Estimates, from a fitted model

# ML-estimated band gap [electronvolts]; ML-estimated formation enthalpy [eV per atom]
CsIn<sub>0.9</sub>Ga<sub>0.1</sub>Se<sub>2</sub> is 2.61, -1.1
Y<sub>2</sub>SO<sub>6</sub> is 6.92, -3.1
In<sub>2</sub>SiSnMoS<sub>8</sub> is 2.08, -0.71
Eu<sub>3</sub>IrO<sub>7</sub> [P-1] is 1.07, -2.6
K6Zn9TeS11 is 3.36, -1.2
SnIn<sub>4</sub>S<sub>7</sub> is 1.95, -0.67
K<sub>2</sub>CaAgGe<sub>2</sub>As<sub>3</sub> is 1.09, -0.53
Tb4Ti(SO)4 is 0.97, -3.0
RuAs<sub>4</sub> is 0.31, -0.31
Na<sub>3</sub>Zn<sub>0.96</sub>Mg<sub>0.04</sub>B<sub>5</sub>O<sub>10</sub> is 3.23, -2.5
Cd0.95In0.1Sb0.05Te0.9 is 1.26, -0.45
K2Pr2Sb2Se9 [C2/m] is 1.38, -1.1
CoPdIr<sub>2</sub>O<sub>6</sub> is 0.69, -1.0
K<sub>2</sub>Ga<sub>3</sub>CuSe<sub>3.6</sub>S<sub>2.4</sub> is 1.98, -1.0
KSnAsO5 [Pna21] is 3.90, -1.9
CdSc<sub>2</sub>S<sub>0.4</sub>Se<sub>3.6</sub> is 1.66, -1.6